orthorhombic CaDy2S4 (Pnma) by ML-HSE (remark: 4f levels left out) → predicted E_g 2.47 eV
Zr4Nb8GeC4 (C2/m), (201) surface by ML-r²SCAN → work function Φ 3.69 eV
Ca2SnO3 (Immm) by ML-r²SCAN+rVV10 → ΔH_f -2.58 eV/atom
orthorhombic ZrRuF8 (Cmmm) by ML-r²SCAN+rVV10 → average electron effective mass 12.7 mₑ